Source of all values: a machine-learned model estimating the named method's output, not calculations or measurements. Some random noise has been added.

With the ML-estimated hybrid DFT (HSE06) functional, the pairing energy (neutral pair from neutral constituents, > 0 is attractive) for Sr on In's site next to interstitial Pd in CuAu-I ordered InGaAs2 (P-4m2, an ordered alloy) works out to 1.0 eV.
This section concerns Ag at an interstitial site adjacent to Sc at an interstitial site in gallium(III) phosphide, whose binding energy Eb (neutral pair from neutral constituents, isolated defects minus complex) in ML-estimated hybrid DFT (HSE06) is 0.6 eV.
For reference, the ML-estimated hybrid DFT (HSE06) association energy (energy released on pairing) for neutral defects for a pair made of a substitutional palladium impurity at the tungsten site and a tungsten self-interstitial in tungstenite (WS2) (#194) is about 2.16 eV.
Result for the Be_Zn-Pt_i complex in zincblende zinc telluride, ML-estimated hybrid DFT (HSE06) level, binding energy of the complex (positive means attraction) for neutral pair from neutral constituents: 0.92 eV.
For the Mo-Te pair (Moᵢ–Te(C)) in 3C-SiC, ML-estimated hybrid DFT (HSE06) gives the binding energy (positive if they attract) (between neutral defects) as 0.3 eV.
The short answer is that the ML-estimated hybrid DFT (HSE06) complex binding energy (neutral pair from neutral constituents, positive means attraction) for the N–Ga complex (N_Se–Ga_Zn) in zinc monoselenide is 3.2 eV.
For Na_Zr–Hf_i in ordered Hf0.5Zr0.5O2 (Pc, alloy in an ordered configuration), ML-estimated hybrid DFT (HSE06) gives the pair binding energy (neutral pair from neutral constituents, positive if bound) as 7.9 eV.
The ML-estimated hybrid DFT (HSE06) functional places the binding energy E_b (energy released on pairing) for neutral pair from neutral constituents for the N_O–Se_O pair in hexagonal lanthanum sesquioxide (P-3m1) at 0.2 eV.
Our ML-estimated hybrid DFT (HSE06) estimate of the pairing energy (neutral pair from neutral constituents, isolated defects minus complex) for a Zr self-interstitial neighboring O-site Se in baddeleyite (ZrO2) is 0.0 eV.
The ML-estimated hybrid DFT (HSE06) number for the pairing energy (neutral defects, energy released on pairing) of a vacancy–Cu defect pair (V(Si)–Cu(i)) in 4H-silicon carbide is about 6.98 eV.
